Read every value below as a machine-learned estimate of what the stated method would give, not as a calculation or measurement. Some random noise has been added.

The table lists the estimated HSE06 defect-pair binding energy (all species neutral, positive for attraction) for C at a site normally held by Si paired with the Mn_i defect at nearest-neighbour distance in ZrSiO4 (I41/amd) as about 1.6 eV.
Within estimated HSE06, the pair binding energy for P on the Hf sublattice as a nearest neighbour of F occupying one O site in hafnon, HfSiO4 (remark: all defects neutral) comes to 3.2 eV.
Result for amorphous Hf0.7Ga0.3O1.85 on SiGe3(001) with Sn on the Si sublattice at the interface (remark: an idealized interface; a learned potential made the glass), estimated r2SCAN level, minimum segregation energy (interface minus semiconductor interior, at the most favourable site): 0.3 eV.
The predicted relaxed work of separation (cost per unit area of detaching the film, with the impurity on the more favourable face) for an overlayer of TiN(001) on bixbyite-type Y2O3(110) with 0.11 ML of N at the buried interface (remark: this method failed a lab check: a work of adhesion's change between two substrates), using estimated r2SCAN+rVV10, is about 1.4 J/m².
For reference, the estimated r2SCAN relaxed separation energy per unit area for C-ended ζ-Fe2N-type W2C(110) coated with K(110), with H impurities at 1.4e15 cm⁻² at the boundary (remark: not checked against measurements) is about 1.47 J/m2.
